Machine-learning estimates, not calculations

Al(110) deposited on KMgF3(100); ML-r²SCAN+rVV10 (remark: this method failed a lab check: work of separation); work of separation 0.41 J/m2
TbMg(100) deposited on NdS(100); ML-r²SCAN+rVV10; work of separation 1.47 J/m2
I4/mmm In(101) on I-42d SiO2(100); ML-r²SCAN+rVV10 (remark: this method failed a lab check: work of separation); work of separation 1.43 J/m2
Ti2O3(0001) deposited on PrBr3(10-10); ML-r²SCAN+rVV10 (remark: this method failed a lab check: work of separation); work of separation 0.77 J/m2
P63/mmc Ru(10-10) on Fm-3m Ag(110); ML-r²SCAN+rVV10; work of separation 2.88 J/m2
ScAl3(111) deposited on SrTl(110); ML-r²SCAN+rVV10; work of separation 1.52 J/m2
PdTe(10-10) deposited on LaPd3(111); ML-r²SCAN+rVV10; work of separation 1.77 J/m2
PrHg(110) deposited on MgAu(110); ML-r²SCAN+rVV10; work of separation 1.73 J/m2